Estimates, from a fitted model

# ML-estimated bulk modulus [GPa]; ML-estimated Debye temperature [K]; ML-estimated room-temperature thermal conductivity [W/(cm K)]
KFe(PbO3)F 71 290 0.0255
In7Ga3 (Im-3m) 45 150 0.57
CeSiIr3 180 250 0.051
Ti0.87V0.13O2 200 680 0.0369
tantalum dinitride 350 550 0.292
Zn4Ta2O9 150 390 0.0333
Mg0.92Fe0.08O 170 870 0.100
Ba3V2O7.84Li0.16 69 330 0.0184
Zr3Cu3Al4 120 420 0.221
HfV (P4/mmm) 110 190 0.157
Sb1.84Y0.16Te2Se 43 180 0.0076
V2GaC 190 590 0.312
Na0.16Li1.84Te 27 270 0.0234
CuGeF6 25 330 0.0321
K6CoO4 (P42/nmc) 36 260 0.0167
Cl0.8I0.2B1.97 27 340 0.116
EuNa2SnSe4 28 190 0.0101
ZrTa4Se8 80 240 0.0180
Si0.8Ge0.2PbO3 62 310 0.0150
Tb6Ba3Cu3TeO17 120 370 0.0185
Zr0.01Nb0.99Ga2 130 390 0.153
Re0.1Mo0.9As2 160 410 0.072
Ti6Pd 120 380 0.128
NH4As4O6Cl 25 270 0.0142